Surrogate-model predictions

With ML-predicted r²SCAN+rVV10, we obtain for the NiAl(110)/Ir2Si(010) interface a W_sep of 3.85 J m-2.
Calculations on the Ru(10-11)/W2C(010) interface with ML-predicted r²SCAN+rVV10 yield a W_sep of 5.52 J m-2.
Calculations on the HfSiO4(110)/Al4CO4(010) interface with ML-predicted r²SCAN+rVV10 yield a W_sep of 1.39 J m-2.
With ML-predicted r²SCAN+rVV10, we obtain for the Pt(100)/Y3Ge5(011) interface a W_sep of 4.25 J m-2.
Calculations on the Pd20Te7(11-20)/MnIr(110) interface with ML-predicted r²SCAN+rVV10 yield a W_sep of 3.4 J m-2.
Calculations on Pnma TiB(101) on P63/mmc MoS2(0001) with ML-predicted r²SCAN+rVV10 (remark: this method failed a lab check: work of separation) yield a W_sep of 2.19 J m-2.
With ML-predicted r²SCAN+rVV10, we obtain for the TiSi2(001) (Fddd)/WS2(0001) interface (remark: this method failed a lab check: work of separation) a W_sep of 0.59 J m-2.
Calculations on the Ti6O(10-10)/CoSi(100) interface with ML-predicted r²SCAN+rVV10 yield a W_sep of 4.02 J m-2.
Calculations on the Sr(001)–caesium chloride-type RuSi(110) interface with ML-predicted r²SCAN+rVV10 (remark: this method has passed no lab check, and failed one on pairs that react) yield a W_sep of 1.77 J m-2.
With ML-predicted r²SCAN+rVV10, we obtain for the Al(111)–rock salt-type BaO(001) interface (remark: this method failed a lab check: a work of adhesion's change between two substrates) a W_sep of 1.06 J m-2.
With ML-predicted r²SCAN+rVV10, we obtain for Fm-3m LaSe(100) on Fm-3m Mg2Si(110) (remark: this method failed a lab check: work of separation) a W_sep of 1.18 J m-2.
Calculations on the NaHoS2(0001)/Bi2OS2(001) interface with ML-predicted r²SCAN+rVV10 yield a W_sep of 0.32 J m-2.